According to ML-r2SCAN+rVV10 with HSE06 band edges, Zn(0001) on LiYF4(101) (scheelite structure) has an electron Schottky barrier of 3.87 eV.
According to ML-r2SCAN+rVV10, CuZn(110) deposited on BeO(11$\bar{2}$0) (wurtzite structure) (remark: this method failed a lab check) has a separation work of 0.50 J m-2.
At the ML-r2SCAN+D3 level, glassy As$_{0.39}$Se$_{0.32}$Ge$_{0.2}$Te$_{0.09}$ (remark: a learned potential made the glass) shows a form. energy of 0.00 eV/atom.
According to ML-r2SCAN+rVV10, AsMo2O7F (Pmn21) has an E$_{form}$ of -1.95 eV/atom.
At the ML-HSE06 level, the (111) surface of La3Hg4Bi6Cl7O14 (P21/c) (from the bulk band edges) shows a valence band maximum below the vacuum level of 6.54 eV.
At the ML-r2SCAN+rVV10 level, hexagonal Ru(0001) with a tetragonal NbPd$_{3}$(001) overlayer (remark: this method failed a lab check) shows an ideal work of separation (W$_{sep}$) of 5.29 J m-2.
At the ML-r²SCAN level, barium chlorapatite (Ba$_{5}$(PO$_{4}$)$_{3}$Cl) shows a high-frequency dielectric constant ε$_{∞}$ of 2.90.
According to ML-r²SCAN, Sr$_{6}$Hf$_{12}$Al$_{9}$Zn$_{2}$Co (Fdd2) has a shear elastic modulus of 38.8 GPa.
At the ML-r2SCAN with HSE06 band edges level, substitutional N on the O site (NO) in Pr$_{2}$Mo$_{3}$O$_{12}$ (C2/c) (remark: further charges may be stable; 4f levels left out) shows a charge-state transition level (0/−) referenced to the VBM of 2.17 eV.
According to ML-r²SCAN, LiSc$_{5}$S$_{8}$ (C2/m) has an estimated band gap E$_{g}$ of 1.60 eV.
According to ML-r²SCAN, the Tl_Cd–Cd_Tl double antisite in Cs$_{2}$TlCd$_{2}$F$_{7}$ (I4/mmm) (charge: 0) has an antisite pair formation energy (nearby sites) of 1.06 eV.
At the ML-r²SCAN level, Au3Hf on amorphous SiO2 (remark: a learned potential made the glass; this method failed a lab check) shows an EWF of 4.32 eV.